Machine-learning estimates, not calculations

Compound & Theory & Remark & Work of separation [J/m²] \\
\hline
Fd-3m HfW2(111) on Fm-3m Pd(100) & ML-r²SCAN+rVV10 & - & 5.77 \\
LiPb (01-12) on InGaSb2 (112) [zincblende (110)] & ML-r²SCAN+rVV10 & this method failed a lab check: work of separation & 0.76 \\
TaO2 (100) on ScNi2 (100) & ML-r²SCAN+rVV10 & - & 2.73 \\
PaAs (100) on LiTl (111) & ML-r²SCAN+rVV10 & - & 1.24 \\
CuTe (001) on HoAs (100) & ML-r²SCAN+rVV10 & - & 0.52 \\
BaS3 (001) on Y2Ge2O7 (001) & ML-r²SCAN+rVV10 & - & 0.71 \\
AlSb (111)A on GeSb2Te4 (0001) & ML-r²SCAN+rVV10 & - & 0.49 \\
perovskite CaSnO3 (001) on TbNiSb (110) & ML-r²SCAN+rVV10 & - & 2.04 \\
TiRe (100) on ThSe (100) & ML-r²SCAN+rVV10 & - & 2.96 \\
Pb (001)/SrMoO4 (112) & ML-r²SCAN+rVV10 & this method failed a lab check: a work of adhesion's change between two substrates & 0.4 \\
Pm-3m MgAu(110) on I4/mcm Zr2Si(001) & ML-r²SCAN+rVV10 & - & 2.61 \\
P4/mmm MnIr(110) on Pnma HfSi(001) & ML-r²SCAN+rVV10 & - & 4.34 \\
TaB (010) on Zn (0001) & ML-r²SCAN+rVV10 & - & 3.61 \\
α-W (110) on BaF2 (110) & ML-r²SCAN+rVV10 & this method failed a lab check: work of separation & 0.6 \\
Ta2AlC (0001) on Cs2HgO2 (110) & ML-r²SCAN+rVV10 & this method failed a lab check: work of separation & 2.64 \\
I4/mmm In(101) on R-3m LiCoO2(0001) & ML-r²SCAN+rVV10 & this method failed a lab check: work of separation & 0.69 \\